Surrogate-model predictions

With ML-predicted DFT-HSE06, we obtain for F incorporated on the C sublattice adjacent to Li in an interstitial position in 4H-CSi in No. 186 (remark: shallow levels aren't counted) a transition level above valence band (+4/+2) of 0.31 eV.
Calculations on Cl incorporated on the S sublattice adjacent to Mn in an interstitial position in zincblende SZn with estimated DFT-HSE06 yield a binding energy (positive if they attract) (Cl_S(+1) + Mn_i(+1) → Cl_S–Mn_i(+2)) of -0.35 eV.